{"formula": "intermetallic W2Cr3Mn", "sg": "Cmmm, no. 65", "xc": "ML-r2SCAN", "plasma energy ħω_p [eV]": 3.8}